crystal; symmetry; method; electron work function [eV]
orthorhombic VFeAg(013) slab; Amm2; ML-DFT (r2SCAN); 4.24